Estimated by a model fitted to DFT

With ML-r2SCAN+rVV10, we obtain for Pm-3m SrMg(110) on P4/mbm Nb3Si2(110) a work of separation of 2.37 J/m².

Calculations on CsCl-type HoHg (100) on monoclinic TaSb2 (10-1) with ML-r2SCAN+rVV10 yield a work of separation of 2.45 J/m².

Calculations on cubic Ir (111) on monoclinic HfO2 (111) with ML-r2SCAN+rVV10 (remark: this method failed a lab check: work of separation) yield a work of separation of 1.44 J/m².

Calculations on a film of Cd (0001) on Ti-terminated TiB2 (0001) with ML-r2SCAN+rVV10 (remark: this method has passed no lab check, and failed one on pairs that react) yield a work of separation of 3.21 J/m².

With ML-r2SCAN+rVV10, we obtain for cubic Nb3Sn (110) on pyroxene-type BiGaO3 (001) (remark: this method failed a lab check: work of separation) a work of separation of 2.25 J/m².

With ML-r2SCAN+rVV10, we obtain for orthorhombic Hf3AlN (010) on B1 NaI (100) (remark: this method failed a lab check: work of separation) a work of separation of 0.91 J/m².

Calculations on Cmcm HfSi2(021) on Pm-3m RuAl(100) with ML-r2SCAN+rVV10 yield a work of separation of 5.86 J/m².

Calculations on Fm-3m YSe(100) on P42/m La2Pd2O5(100) with ML-r2SCAN+rVV10 (remark: this method failed a lab check: work of separation) yield a work of separation of 1.33 J/m².

With ML-r2SCAN+rVV10, we obtain for tetragonal WB (112) on orthorhombic AlO2H (100) (remark: this method failed a lab check: work of separation) a work of separation of 0.59 J/m².

With ML-r2SCAN+rVV10, we obtain for hexagonal La (0001) on B2 HoRh (110) a work of separation of 2.29 J/m².

Calculations on a film of Ti (0001) on TiB (101) with ML-r2SCAN+rVV10 (remark: this method has passed no lab check, and failed one on pairs that react) yield a work of separation of 5.16 J/m².

With ML-r2SCAN+rVV10, we obtain for trigonal Ni2In3 (10-10) on tetragonal Ga2Te5 (121) (remark: this method failed a lab check: work of separation) a work of separation of 1.32 J/m².

Calculations on hexagonal Ti2GaC (0001) on α-Cr2O3 (01-12) with ML-r2SCAN+rVV10 (remark: this method failed a lab check: work of separation) yield a work of separation of 4.51 J/m².

Calculations on Pm-3m MgPd(100) on Pnnm CuSe2(101) with ML-r2SCAN+rVV10 yield a work of separation of 2.26 J/m².

With ML-r2SCAN+rVV10, we obtain for monoclinic CoGe (100) on cubic TiC (100) a work of separation of 2.48 J/m².

Calculations on tetragonal NbAs (101) on trigonal Ag2F (01-11) with ML-r2SCAN+rVV10 yield a work of separation of 2.17 J/m².

Calculations on cubic Cs2TeBr6 (100) on tetragonal Sr2ZnN2 (001) with ML-r2SCAN+rVV10 yield a work of separation of 0.24 J/m².

Calculations on cubic La (111) on cubic CsH (100) with ML-r2SCAN+rVV10 (remark: this method failed a lab check: work of separation) yield a work of separation of 0.64 J/m².

Calculations on orthorhombic V3B4 (112) on hexagonal ScTe (10-10) with ML-r2SCAN+rVV10 yield a work of separation of 1.38 J/m².

With ML-r2SCAN+rVV10, we obtain for cubic Mo3Ge (111) on B20 PdGa (111) a work of separation of 4.16 J/m².

With ML-r2SCAN+rVV10, we obtain for cubic LuMg (110) on tetragonal TiAl3 (112) a work of separation of 2.7 J/m².

With ML-r2SCAN+rVV10, we obtain for orthorhombic Zr3AlN (021) on hexagonal Ru (0001) a work of separation of 4.82 J/m².

With ML-r2SCAN+rVV10, we obtain for cubic InAs (100) on trigonal Te (10-10) a work of separation of 0.6 J/m².

With ML-r2SCAN+rVV10, we obtain for cubic Nb3Al2C (110) on hexagonal Re (10-11) a work of separation of 4.79 J/m².

Calculations on Pm-3m ZrRu(110) on Cmc21 Bi2SiO5(100) with ML-r2SCAN+rVV10 (remark: this method failed a lab check: work of separation) yield a work of separation of 3.6 J/m².

With ML-r2SCAN+rVV10, we obtain for α-Al (100) on cubic Mg2Ge (110) (remark: this method failed a lab check: work of separation) a work of separation of 1.29 J/m².

Calculations on hexagonal Co (0001) on cubic CsH (100) with ML-r2SCAN+rVV10 (remark: this method failed a lab check: work of separation) yield a work of separation of 0.41 J/m².

With ML-r2SCAN+rVV10, we obtain for cubic Ti2C (100) on cubic TiN (100) a work of separation of 4.46 J/m².

With ML-r2SCAN+rVV10, we obtain for hexagonal ZrB2 (10-11) on cubic Mo3Ga (100) a work of separation of 3.87 J/m².

With ML-r2SCAN+rVV10, we obtain for cubic Ba3SnO (110) on tetragonal HgCdTe2 (112) [zincblende (110)] (remark: this method failed a lab check: work of separation) a work of separation of 1.13 J/m².

Calculations on Pnma Sr2Si(001) on Pnma NaMgF3(010) with ML-r2SCAN+rVV10 yield a work of separation of 0.64 J/m².

Calculations on hexagonal BeO (10-10) on orthorhombic BaB2Se6 (001) with ML-r2SCAN+rVV10 yield a work of separation of 0.3 J/m².